Estimated by a model fitted to DFT

1. TiN(001)/KTaO$_3$(110) (cubic perovskite type) interface: surrogate r2SCAN+rVV10 (remark: this method failed a lab check: a work of adhesion's change between two substrates) work of separation 1.1 J/m2
2. P63/mmc Mg(10-10) on Pnma NiGe(101): surrogate r2SCAN+rVV10 work of separation 2.17 J/m2
3. cubic MgTe$_2$(110) with a cubic KZnF$_3$(100) overlayer: surrogate r2SCAN+rVV10 work of separation 0.63 J/m2
4. rhombohedral Al$_4$C$_3$(0001) with a tetragonal WSi$_2$(110) overlayer: surrogate r2SCAN+rVV10 (remark: this method failed a lab check: work of separation) work of separation 1.49 J/m2
5. tetragonal Mo$_5$Ge$_3$(110) with a tetragonal Nb$_5$Se$_4$(100) overlayer: surrogate r2SCAN+rVV10 work of separation 1.59 J/m2
6. tetragonal RbAgO(110) with an α-Al(100) overlayer: surrogate r2SCAN+rVV10 (remark: this method failed a lab check: work of separation) work of separation 1.09 J/m2
7. cubic PtSn$_2$(110) with a cubic Co$_2$MnGa(110) overlayer: surrogate r2SCAN+rVV10 work of separation 2.43 J/m2
8. C49 ZrSi$_2$(021) with a CsCl-type ErMg(110) overlayer: surrogate r2SCAN+rVV10 work of separation 2.77 J/m2
9. tetragonal TiAl$_3$(101) with a cubic YbHg(110) overlayer: surrogate r2SCAN+rVV10 work of separation 2.31 J/m2
10. orthorhombic Rb$_2$Se$_3$(010) with a D88 Ti$_5$Si$_3$(10$\bar{1}$1) overlayer: surrogate r2SCAN+rVV10 (remark: this method failed a lab check: work of separation) work of separation 2.39 J/m2
11. orthorhombic K$_2$S$_3$(010) with a hexagonal AlN(11$\bar{2}$0) overlayer: surrogate r2SCAN+rVV10 work of separation 0.82 J/m2
12. rhombohedral GeSb$_2$Te$_4$(0001) with a body-centered cubic Mo(110) overlayer: surrogate r2SCAN+rVV10 (remark: this method failed a lab check: work of separation) work of separation 1.89 J/m2